A W substitutional on Sb in LaSb3O9 [Cmcm, #63] was studied in ML-DD-RSH-CAM (remark: further charges may be stable), where its (+1/0) defect level above the top of the valence band equals 4.14 eV.

A Cr substitutional on Pt in In6Ge3Pd2PtSe10S5 [P-1, #2] was studied in ML-r2SCAN+rVV10 with HSE06 band edges (remark: further charges may be stable), where its (+1/0) defect level above the top of the valence band equals 0.45 eV.

A Sb substitutional on Sn in Sn2Zn2As3P [C2, #5] was studied in ML-r2SCAN+rVV10 with HSE06 band edges (remark: further charges may be stable), where its (+1/0) defect level above the top of the valence band equals 0.94 eV.

A Cr substitutional on Ga in Ga2AsP [R3m, #160] was studied in ML-r2SCAN with HSE06 band edges (remark: further charges may be stable), where its (+1/0) defect level above the top of the valence band equals 0.31 eV.

Within ML-DD-RSH-CAM, interstitial H in HgCdTe2 [P-4m2] (remark: further charges may be stable) is found to have a (+1/0) defect level above the top of the valence band of 0.95 eV.

A Mg substitutional on Y in Y2Si2O7 [C2/m, #12] was studied in ML-DD-RSH-CAM (remark: further charges may be stable), where its (+1/0) defect level above the top of the valence band equals 1.01 eV.

A La substitutional on Sr in Sr7ZrB6O18 [R-3, #148] was studied in ML-r2SCAN with HSE06 band edges (remark: further charges may be stable), where its (+1/0) defect level above the top of the valence band equals 4.66 eV.

A vanadium substitutional on Ca in MgCaGe [Pnma, #62] was studied in ML-r2SCAN with HSE06 band edges (remark: further charges may be stable), where its (+1/0) defect level above the top of the valence band equals 0.01 eV.

Within ML-r2SCAN+rVV10 with HSE06 band edges, the Cu interstitial in MoSeS [P-6m2, #187] (remark: further charges may be stable) is found to have a (+1/0) defect level above the top of the valence band of 0.95 eV.

A Ba substitutional on K in KBH4 [P42/nmc, #137] was studied in ML-HSE (remark: further charges may be stable), where its (+1/0) defect level above the top of the valence band equals 6.42 eV.

Within ML-HSE, a Se self-interstitial in CaY2Se4 [Fd-3m, #227] (remark: further charges may be stable) is found to have a (+1/0) defect level above the top of the valence band of 0.38 eV.

A C substitutional on Se in ZnMg2Se2S [Cmc21, #36] was studied in ML-DD-RSH-CAM (remark: further charges may be stable), where its (+1/0) defect level above the top of the valence band equals 1.57 eV.

Within ML-HSE, an O self-interstitial in TiNi2O4 [P4122, #91] (remark: further charges may be stable) is found to have a (+1/0) defect level above the top of the valence band of 0.70 eV.

A Br substitutional on Se in As2Se3 [P21/c, #14] was studied in ML-DD-RSH-CAM (remark: further charges may be stable), where its (+1/0) defect level above the top of the valence band equals 1.32 eV.

A Zr self-interstitial in Zr2SeS3 [Pmn21, #31] was studied in ML-HSE (remark: further charges may be stable), where its (+1/0) defect level above the top of the valence band equals 1.47 eV.

A Sm substitutional on Ca in SnCa2S4 [Cmmm, #65] was studied in ML-HSE (remark: further charges may be stable; 4f levels left out), where its (+1/0) defect level above the top of the valence band equals 2.09 eV.

Within ML-DD-RSH-CAM, a P substitutional on Si in SiO2 [P3221, #154] (remark: further charges may be stable) is found to have a (+1/0) defect level above the top of the valence band of 8.16 eV.

Within ML-HSE, a Mg substitutional on Ga in Ga2Sr3P4 [C2/c, #15] (remark: further charges may be stable) is found to have a (+1/0) defect level above the top of the valence band of 0.01 eV.

A Zr substitutional on Lu in AlLu3O6 [Cmc21, #36] was studied in ML-DD-RSH-CAM (remark: further charges may be stable), where its (+1/0) defect level above the top of the valence band equals 6.52 eV.

A Zn-on-S antisite in ZnS [P63mc, #186] was studied in ML-r2SCAN with HSE06 band edges (remark: further charges may be stable), where its (+1/0) defect level above the top of the valence band equals 2.01 eV.

F on O's site in Zn3Se2O [Cc] was studied in ML-HSE (remark: further charges may be stable), where its (+1/0) defect level above the top of the valence band equals 1.99 eV.

An O self-interstitial in Te2SeO7 [Pmn21, #31] was studied in ML-r2SCAN+rVV10 with HSE06 band edges (remark: further charges may be stable), where its (+1/0) defect level above the top of the valence band equals 1.19 eV.

A N-on-In antisite in InZn7HfSb3N12 [P1, #1] was studied in ML-HSE (remark: further charges may be stable), where its (+1/0) defect level above the top of the valence band equals 1.40 eV.